Hf3V3Si7P2Pd (Pnma, #62), (100)-oriented surface by an ML model of the study of adsorption in HSE06 (starting from r2SCAN's structures) => E_ad of H using HSE06 -0.7 eV
Cr2GaLa (P4/nmm, #129), (001)-oriented surface by an ML model of the study of adsorption in HSE06+D4 (starting from r2SCAN+rVV10's structures) => energy of adsorption of CO from the D4-corrected HSE06 hybrid functional -1.9 eV
HfCrSn2 (Pnma), (001) surface by ML-RPBE => N adsorption energy (RPBE) -1.7 eV
Cd2ZnGa3As3S3 (Pmm2, #25), (201)-oriented surface by an ML model of the study of adsorption in HSE06 (starting from r2SCAN's structures) => E_ad of H using HSE06 0.5 eV
ZrFe2Si2 (I4/mmm), (110) surface by ML-RPBE => H adsorption energy (RPBE) -0.2 eV
ScMg6Ag (P-6m2), (10-10) surface by ML-RPBE => H adsorption energy (RPBE) -0.4 eV
NiZn (Cmcm, #63), (010)-oriented surface by an ML model of the study of adsorption in HSE06+D4 (starting from r2SCAN's structures) => energy of adsorption of CO from the D4-corrected HSE06 hybrid functional -1.6 eV
Se7RhSi8 (P-1, #2), (01-1)-oriented surface by ML-DFT-r2SCAN => DFT-r2SCAN adsorption energy of atomic fluorine -1.3 eV
Ca3PdN (Pm-3m, #221), (111)-oriented surface by an ML model of the study of adsorption in HSE06 (starting from r2SCAN+rVV10's structures) => E_ad of S using HSE06 -2.7 eV
LaW (Cmmm, #65), (010)-oriented surface by ML-BEEF-vdW, on RPBE's structures => N adsorption energy (BEEF-vdW) -1.8 eV
SrYAuTe3 (P2/c, #13), (111)-oriented surface by an ML model of the study of adsorption in HSE06 (starting from r2SCAN's structures) => E_ad of H using HSE06 0.8 eV
CoSi2 (cobalt disilicide) (Fm-3m, #225), (111)-oriented surface by ML-DFT-r2SCAN => DFT-r2SCAN adsorption energy of atomic sulfur -0.9 eV
VCrGe2 (Pnma), (112) surface by ML-DFT-r2SCAN => DFT-r2SCAN adsorption energy of atomic hydrogen -0.4 eV
AgIn2 (Cmmm, #65), (131)-oriented surface by ML-RPBE => H adsorption energy (RPBE) 0.5 eV
FeRuPt6 (C2/m, #12), (001)-oriented surface by ML-DFT-r2SCAN => DFT-r2SCAN adsorption energy of atomic hydrogen -0.5 eV
Sr8Te5Rh9W4C10 (F-43m, #216), (110)-oriented surface by ML-RPBE => O adsorption energy (RPBE) -1.0 eV
PdIn6Sn2 (Amm2, #38), (111)-oriented surface by ML-DFT-r2SCAN => DFT-r2SCAN adsorption energy of atomic oxygen 0.2 eV
CoAu2 (R3, #146), (10-17)-oriented surface by ML-DFT-r2SCAN => H2O adsorption energy using the regularized-restored SCAN (r²SCAN) functional -0.4 eV
RbN2 (Pnma, #62), (100)-oriented surface by an ML model of the study of adsorption in HSE06+D4 (starting from r2SCAN's structures) => energy of adsorption of NH3 from the D4-corrected HSE06 hybrid functional -0.7 eV
Co2Rh3Pt3 (Pmmm, #47), (011)-oriented surface by ML-RPBE => H adsorption energy (RPBE) -0.4 eV
Al4Ga4SiMo3 (I-42d), (001) surface by an ML model of the study of adsorption in HSE06+D4 (starting from r2SCAN's structures) => Cl adsorption energy (HSE06+D4) -1.6 eV
Y3PdAl3Si2 (P-62m, #189), (10-10)-oriented surface by ML-DFT-r2SCAN => CO adsorption energy using the regularized-restored SCAN (r²SCAN) functional -1.5 eV
Sr2YPd9 (R-3m, #166), (01-12)-oriented surface by ML-DFT-r2SCAN => DFT-r2SCAN adsorption energy of atomic hydrogen -0.8 eV
LiSrYS3 (C2/m, #12), (001)-oriented surface by an ML model of the study of adsorption in HSE06 (starting from r2SCAN's structures) => E_ad of O using HSE06 1.8 eV
InZrSe3 (R-3, #148), (10-14)-oriented surface by ML-BEEF-vdW, on RPBE's structures => OH adsorption energy (BEEF-vdW) -0.2 eV
Sm5O4Sb (P4/mmm, #123), (110)-oriented surface by an ML model of the study of adsorption in HSE06+D4 (starting from r2SCAN's structures) => H adsorption energy (HSE06+D4) -1.0 eV
Sc2Li7Ga12 (P-3, #147), (0001)-oriented surface by an ML model of the study of adsorption in HSE06+D4 (starting from r2SCAN's structures) => S adsorption energy (HSE06+D4) -1.9 eV
Nd4Eu2Sn3O15 (Pnma), (013) surface by an ML model of the study of adsorption in HSE06+D4 (starting from r2SCAN's structures) => F adsorption energy (HSE06+D4) -0.2 eV
Sc6(NH2)2As5 (P21/c), (100) surface by ML-DFT-r2SCAN => OH adsorption energy using the regularized-restored SCAN (r²SCAN) functional -1.1 eV
YCu (Pnma), (011) surface by ML-RPBE => H adsorption energy (RPBE) -0.7 eV
IrRhO2 (P4/mmm, #123), (101)-oriented surface by an ML model of the study of adsorption in HSE06+D4 (starting from r2SCAN's structures) => H adsorption energy (HSE06+D4) -0.9 eV
CdPSb (P1, #1), (111)-oriented surface by an ML model of the study of adsorption in HSE06 (starting from r2SCAN's structures) => E_ad of O using HSE06 0.3 eV